Surrogate-model predictions for known or invented materials.

| formula | space group | case | theory | median group velocity vg of the heat carriers [km s⁻¹] |
|---|---|---|---|---|
| La3FeAlTe7 | P63 | at 300 K | ML-r2SCAN | 1.6 |
| As2LaO8Y | I-4, tetragonal | absolute temperature 300 K | ML-r2SCAN | 3.0 |